* calcium gold antimonide (CaAuSb) (P6$_3$/mmc, No. 194): ML-r2SCAN+rVV10 (remark: without LO-TO splitting) maximum zone-center phonon frequency (no LO-TO splitting) 198 cm^-1
* La$_3$ScTe$_2$Cl$_8$ (R3m, No. 160): ML-DFT-r2SCAN (remark: without LO-TO splitting) maximum zone-center phonon frequency (no LO-TO splitting) 296 cm^-1
* C$_6$H$_{15}$BrN$_3$NaO$_3$ (P31c, No. 159): ML-r2SCAN+rVV10 (remark: without LO-TO splitting) maximum zone-center phonon frequency (no LO-TO splitting) 3506 cm^-1
* radium cerium manganese sulfide (RaCe$_2$MnS$_5$) (I4/mcm, No. 140): ML-r2SCAN+rVV10 (remark: without LO-TO splitting) maximum zone-center phonon frequency (no LO-TO splitting) 378 cm^-1
* calcium tantalum oxide (Ca$_2$Ta$_2$O$_7$) (Fd$\bar{3}$m, No. 227): ML-DFT-HSE06 (remark: without LO-TO splitting) maximum zone-center phonon frequency (no LO-TO splitting) 927 cm^-1
* Mg$_4$Si$_3$TeO$_{12}$ (P312, No. 149): ML-DFT-HSE06 (remark: without LO-TO splitting) maximum zone-center phonon frequency (no LO-TO splitting) 1016 cm^-1
* Ba$_8$La$_3$Ga$_3$Ge$_4$O$_{21}$ (P1, No. 1): ML-DFT-r2SCAN (remark: without LO-TO splitting) maximum zone-center phonon frequency (no LO-TO splitting) 759 cm^-1
* ordered Y$_2$Mg$_{0.5}$Zn$_{0.5}$SnO$_6$ (P$\bar{1}$, No. 2): ML-DFT-r2SCAN (remark: without LO-TO splitting) maximum zone-center phonon frequency (no LO-TO splitting) 659 cm^-1
* lithium molybdenum oxide (LiMo$_3$O$_8$) (C2/m, No. 12): ML-DFT-HSE06 (remark: without LO-TO splitting) maximum zone-center phonon frequency (no LO-TO splitting) 980 cm^-1
* SnTeO4 (P2/c): ML-DFT-HSE06 (remark: without LO-TO splitting) maximum zone-center phonon frequency (no LO-TO splitting) 758 cm^-1
* CuAl$_2$BS$_4$ (I$\bar{4}$2m, No. 121): ML-DFT-r2SCAN (remark: without LO-TO splitting) maximum zone-center phonon frequency (no LO-TO splitting) 626 cm^-1
* Cd3Cs2Sb3 (C2/m): ML-r2SCAN+rVV10 (remark: without LO-TO splitting) maximum zone-center phonon frequency (no LO-TO splitting) 188 cm^-1
* SrCu(TeO$_3$)$_2$ (C2/c, No. 15): ML-DFT-r2SCAN (remark: without LO-TO splitting) maximum zone-center phonon frequency (no LO-TO splitting) 793 cm^-1
* Sc-Ga compound ScGa$_3$ (I4/mmm, No. 139): ML-DFT-r2SCAN (remark: without LO-TO splitting) maximum zone-center phonon frequency (no LO-TO splitting) 242 cm^-1
* aluminum tin palladium fluoride (Al$_3$SnPd$_2$F$_{15}$) (P1, No. 1): ML-DFT-r2SCAN (remark: without LO-TO splitting) maximum zone-center phonon frequency (no LO-TO splitting) 691 cm^-1
* RbVF4·2H2O (C2/c): ML-r2SCAN+U (remark: without LO-TO splitting) maximum zone-center phonon frequency (no LO-TO splitting) 3390 cm^-1
* Al$_5$In$_5$Te$_4$S$_6$O$_3$ (Pnma, No. 62): ML-r2SCAN+rVV10 (remark: without LO-TO splitting) maximum zone-center phonon frequency (no LO-TO splitting) 781 cm^-1
* Sr2CaN3F5 (P-1): ML-r2SCAN+rVV10 (remark: without LO-TO splitting) maximum zone-center phonon frequency (no LO-TO splitting) 2138 cm^-1
* Cd$_{12}$Zn$_3$SiSe$_{16}$ (I$\bar{4}$3m, No. 217): ML-r2SCAN+rVV10 (remark: without LO-TO splitting) maximum zone-center phonon frequency (no LO-TO splitting) 304 cm^-1
* calcium hafnium molybdenum oxide (CaHf$_2$Mo$_2$O$_{11}$) (F222, No. 22): ML-DFT-HSE06 (remark: without LO-TO splitting) maximum zone-center phonon frequency (no LO-TO splitting) 958 cm^-1
* manganese molybdenum oxide (MnMoO$_4$) (I4$_1$/a, No. 88): ML-DFT-r2SCAN (remark: without LO-TO splitting) maximum zone-center phonon frequency (no LO-TO splitting) 893 cm^-1
* ordered Ga$_4$Si$_{0.5}$Ge$_{0.5}$Sb$_2$S (P2$_1$, No. 4): ML-DFT-r2SCAN (remark: without LO-TO splitting) maximum zone-center phonon frequency (no LO-TO splitting) 381 cm^-1
* ordered K$_{0.25}$Li$_{0.75}$Ca$_2$PH$_2$ (R3, No. 146): ML-DFT-r2SCAN (remark: without LO-TO splitting) maximum zone-center phonon frequency (no LO-TO splitting) 967 cm^-1
* TaFeNi3Pt3 (C2/m): ML-DFT-r2SCAN (remark: without LO-TO splitting) maximum zone-center phonon frequency (no LO-TO splitting) 260 cm^-1